Approximate values: calculated results with some random noise added.

Our approximate DFT-HSE06 estimate of the E_bind (p-type limit, E_F = E_v, > 0 is attractive) for the copper-silicon pair (Cu(Ga)–Si(As)) in gallium monoarsenide (remark: Cu_Ga–Si_As can rearrange into a lower defect) is about 0.47 eV.
Checked the approximate DFT-HSE06 E_bind (La(Hf)^{+} + Mg(Hf)^{+} ⇌ (La(Hf)-Mg(Hf))^{2+}, > 0 is attractive) for the lanthanum-magnesium pair (La(Hf)–Mg(Hf)) in hafnium(IV) oxide (Pca21) (remark: the host may rearrange around La_Hf–Mg_Hf(+2); the host may rearrange around La_Hf(+1); the host may rearrange around Mg_Hf(+1)) and got about 0.8 eV.
Turning to Sc on Hf's site next to interstitial Li in monoclinic HfO2 (P21/c), the approximate DFT-r2SCAN E_bind (Sc(Hf)^{-} + Li(i)^{+} ⇌ (Sc(Hf)-Li(i))^{0}, > 0 is attractive) amounts to about 0.59 eV.
The approximate DFT-HSE06 number for the E_bind (E_F = E_v + E_g/2, > 0 is attractive) of the aluminum-boron pair (Al(Ge)–B(Ge)) in germanium is -0.23 eV.
Approximate DFT-HSE06 puts the E_bind (C(O)^{6+} + V(O)^{2+} ⇌ (C(O)-V(O))^{8+}, > 0 is attractive) for C on O's site next to a vacancy of O in alpha-Al2O3 (R-3c) (remark: the host may rearrange around C_O–v_O(+8); C_O–v_O(+8) may not be converged; C_O(+6) may not be converged) at -3.32 eV.
The approximate DFT-HSE06 prediction for the E_bind (Al(B)^{0} + C(B)^{0} ⇌ (Al(B)-C(B))^{0}, > 0 is attractive) of the aluminum-carbon pair (Al(B)–C(B)) in hexagonal boron nitride is -0.3 eV.
Result for Ti on Hf's site next to interstitial O in monoclinic HfO2 (P21/c), approximate DFT-r2SCAN level, E_bind (Ti(Hf)^{2-} + O(i)^{2-} ⇌ (Ti(Hf)-O(i))^{4-}, > 0 is attractive): about -0.03 eV.
